Estimates, from a fitted model

For each compound: ML-estimated Debye temperature θ_D [kelvin]; ML-estimated melting point [K]
Pb0.48Ge0.52Se0.6Te0.4 | 161 880
Gd2Mo3Ge (gadolinium molybdenum germanide) (space group No. 213) | 258 1800
KOs2P2 (potassium osmium phosphide) | 248 1600
Cd3Si18W2 | 439 1300
ZrSi0.85Ge0.15O4 | 692 2100
Ge3S7Pb | 226 1000
TiZnSb2Ru2 | 320 1500
RuBi3 | 135 850